Estimates, from a fitted model

Columns: ML-estimated electron affinity [eV]; ML-estimated bulk modulus B [GPa]; ML-estimated coefficient of thermal conductivity [W/(m K)]; ML-estimated formation energy [eV/atom]; ML-estimated band gap E_g [electron-volts]
CsCo is 2.17, 9.2, 4.46, 0.23, 1.73
Ca₀.₉Sn₀.₁Se is 2.30, 52, 2.27, -2.08, 2.99
Pna2₁ Ca₂BrN is 1.66, 62, 3.35, -1.63, 3.05
Ca3PdSe4 is 3.72, 56, 1.79, -1.69, 1.26
Cmce As₀.₁₆P₀.₈₄ is 3.96, 29.2, 16.0, -0.03, 0.18
CdH₄C₃SBrO₃ is 2.91, 15.5, 1.30, -0.63, 3.85
Ge₀.₉₅Se₀.₉Te₀.₁ is 4.25, 36.0, 0.92, -0.27, 0.97
CH₆NGeI₃ is 3.76, 10.7, 1.11, -0.28, 1.59
Ba₄Ag₆Te₇ is 2.94, 38.2, 0.453, -1.02, 1.50
BaAg₂PtS₄ is 3.95, 47.1, 0.70, -0.79, 1.51
RbCa₂Pd₂F₁₃ is 5.42, 25.9, 1.31, -2.53, 2.72
CaH8C2S2O6 is 2.34, 22.4, 1.19, -1.10, 4.27
Cs₂RbRh(CN)₆ is 1.57, 17.7, 1.65, -0.24, 6.45
TmH3 is 3.37, 91, 7.2, -0.63, 2.47